Machine-learning estimates, not calculations

surrogate r2SCAN+rVV10 gives P63/m Nb3S4(10-10) on P63/mcm Hf5Ge3(10-10) an interfacial work of separation of 2.44 J/m^2.

surrogate r2SCAN+rVV10 gives a film of Mo (110) (Im-3m) on B2O3 (01-11) (P3_121) (remark: this method failed a lab check: work of separation) an interfacial work of separation of 0.77 J/m^2.

surrogate r2SCAN+rVV10 predicts that a film of IrSi (010) (Pnma) on ErMg (111) (Pm-3m) has an interfacial work of separation of 3.53 J/m^2.

surrogate r2SCAN+rVV10 gives a film of Mn2Au (103) (I4/mmm) on Cu15Si4 (110) (I-43d) an interfacial work of separation of 2.72 J/m^2.

surrogate r2SCAN+rVV10 gives a film of Pt3Te4 (0001) (R-3m) on PbTiO3 (100) (P4mm) (remark: this method failed a lab check: work of separation) an interfacial work of separation of 0.44 J/m^2.

surrogate r2SCAN+rVV10 gives a film of LiGa (111) (Fd-3m) on ThTe (110) (Pm-3m) an interfacial work of separation of 1.17 J/m^2.

surrogate r2SCAN+rVV10 predicts that a film of NiB (111) (Cmcm) on ThN (100) (Fm-3m) has an interfacial work of separation of 2.66 J/m^2.

surrogate r2SCAN+rVV10 gives a film of CaAg (010) (Cmcm) on NbAu2 (10-11) (P6/mmm) an interfacial work of separation of 2.13 J/m^2.

surrogate r2SCAN+rVV10 predicts that a film of Li (110) (Im-3m) on GeO2 (100) (P4_2/mnm) (remark: this method failed a lab check: work of separation) has an interfacial work of separation of 1.7 J/m^2.

surrogate r2SCAN+rVV10 gives Fm-3m Mg2Sn(111) on R-3m Bi2Te2Se(0001) an interfacial work of separation of 0.45 J/m^2.

surrogate r2SCAN+rVV10 predicts that a film of B6As (10-11) (R-3m) on CaCN2 (01-12) (R-3m) has an interfacial work of separation of 1.15 J/m^2.

surrogate r2SCAN+rVV10 gives a film of ThSe (100) (Fm-3m) on KZnF3 (110) (Pm-3m) (remark: this method failed a lab check: work of separation) an interfacial work of separation of 1.07 J/m^2.

surrogate r2SCAN+rVV10 gives a film of Ag2O3 (010) (Fdd2) on GaSe (0001) (P-6m2) an interfacial work of separation of 0.67 J/m^2.

surrogate r2SCAN+rVV10 predicts that a film of BaAgP (0001) (P6_3/mmc) on SnTe (111) (Fm-3m) has an interfacial work of separation of 1.37 J/m^2.

surrogate r2SCAN+rVV10 predicts that a film of MoSi2 (001) (I4/mmm) on NaI (100) (Fm-3m) (remark: this method failed a lab check: work of separation) has an interfacial work of separation of 0.44 J/m^2.

surrogate r2SCAN+rVV10 predicts that a film of TaP (001) (I4_1md) on Cu (111) (Fm-3m) has an interfacial work of separation of 4.31 J/m^2.

surrogate r2SCAN+rVV10 predicts that a film of NiSb2 (010) (Pnnm) on MgTe (11-20) (P6_3mc) (remark: this method failed a lab check: work of separation) has an interfacial work of separation of 0.42 J/m^2.

surrogate r2SCAN+rVV10 gives R-3m GeSb2Te4(0001) on Fm-3m SrF2(111) an interfacial work of separation of 0.27 J/m^2.

surrogate r2SCAN+rVV10 predicts that a film of RuAl2 (101) (Fddd) on Ca2Si (001) (Pnma) has an interfacial work of separation of 1.77 J/m^2.

surrogate r2SCAN+rVV10 predicts that a film of CoAl2O4 (100) (Fd-3m) on KTaO3 (110) (Pm-3m) has an interfacial work of separation of 2.42 J/m^2.

surrogate r2SCAN+rVV10 gives a film of Pt (110) (Fm-3m) on SrMg (111) (Pm-3m) an interfacial work of separation of 4.22 J/m^2.

surrogate r2SCAN+rVV10 gives a film of Ca2SnO4 (101) (Pbam) on Ca3GeO (121) (Imma) an interfacial work of separation of 1.47 J/m^2.

surrogate r2SCAN+rVV10 gives a film of LuRh2 (110) (Fd-3m) on InTaO4 (010) (P2/c) (remark: this method failed a lab check: work of separation) an interfacial work of separation of 2.23 J/m^2.

surrogate r2SCAN+rVV10 predicts that I4/mcm Hf2Si(211) on Fm-3m Ag(100) has an interfacial work of separation of 2.64 J/m^2.

surrogate r2SCAN+rVV10 gives a film of ScNi2 (111) (Fd-3m) on ZrSe2 (0001) (P-3m1) (remark: this method failed a lab check: work of separation) an interfacial work of separation of 1.88 J/m^2.

surrogate r2SCAN+rVV10 predicts that a film of WTe2 (001) (Pmn2_1) on Mo3B2 (110) (P4/mbm) has an interfacial work of separation of 1.59 J/m^2.

surrogate r2SCAN+rVV10 predicts that a film of Ti (0001) (P6_3/mmc) on KH (100) (Fm-3m) (remark: this method failed a lab check: work of separation) has an interfacial work of separation of 0.81 J/m^2.

surrogate r2SCAN+rVV10 gives a film of MoP2 (010) (Cmc2_1) on ZrTe (11-20) (P-6m2) an interfacial work of separation of 1.82 J/m^2.

surrogate r2SCAN+rVV10 gives a film of Dy (10-10) (P6_3/mmc) on RbSmSe2 (10-14) (R-3m) (remark: this method failed a lab check: work of separation) an interfacial work of separation of 1.14 J/m^2.

surrogate r2SCAN+rVV10 gives a film of ZrW2 (111) (Fd-3m) on Al (111) (Fm-3m) an interfacial work of separation of 4.45 J/m^2.

surrogate r2SCAN+rVV10 predicts that a film of Mo2N (100) (I4_1/amd) on W (111) (Im-3m) has an interfacial work of separation of 4.28 J/m^2.

surrogate r2SCAN+rVV10 predicts that a film of Mo3B2 (110) (P4/mbm) on Ar (111) (Fm-3m) (remark: this method failed a lab check: work of separation) has an interfacial work of separation of 0.3 J/m^2.